ML estimates for possibly hypothetical materials (not first-principles results):

Sr3Si9F36Te (No. 160)
functional: ML-r²SCAN
remark: without LO-TO splitting
top optical phonon: 938 cm⁻¹

Fm-3m BaO(100) on P-421m AgYTe2(001)
functional: ML-r²SCAN+rVV10
remark: this method failed a lab check
work of separation: 0.84 J/m²

Ca2IrNbO6 (No. 14), (1 0 -1) surface
functional: ML-r²SCAN
surface energy: 1.58 J/m²

monolayer MoS2 on Ru(10-11)
functional: ML-r²SCAN+rVV10
unrelaxed work of separation: 1.86 J/m²

SiCO4 (No. 11)
functional: ML-r²SCAN
static permittivity: 3.94

TaTi2Si7 (No. 162)
functional: ML-r²SCAN
energy of formation: -0.38 eV per atom

monolayer ZrS2 on TiC(100)
functional: ML-r²SCAN+rVV10
unrelaxed work of separation: 0.63 J/m²

55Al2O3–45PbO glass (mol%)
functional: ML-r²SCAN with HSE06's shift
remark: a learned potential made the glass; this method failed a lab check
predicted Tauc gap: 3.77 eV

In2SiSe (No. 122), (1 1 0) surface
functional: ML-r²SCAN+rVV10
ionization potential: 5.15 eV

CaIn5 (No. 11)
functional: ML-r²SCAN
plasma frequency: 5.37 eV

Zn2ScTi2TaO10 (No. 14)
functional: ML-r²SCAN
bulk modulus: 168 GPa

B7W2Mo2 (No. 12), (0 1 0) surface
functional: ML-r²SCAN
work function: 4.51 eV

Ca3Ga (No. 62)
functional: ML-r²SCAN
predicted band gap: 0.00 eV

Sb4P6N12Se (No. 8), neutral Sb vacancy, Sb-rich conditions
functional: ML-r²SCAN
defect formation energy: 2.14 eV

56.6ZrO2–12Nb2O5–22.9PbO–8.4Al2O3 glass (mol%)
functional: ML-r²SCAN with HSE06's shift
remark: a learned potential made the glass; this method failed a lab check
predicted Tauc gap: 4.05 eV

monolayer InSe on NiSi2(111)
functional: ML-r²SCAN+rVV10
unrelaxed work of separation: 0.30 J/m²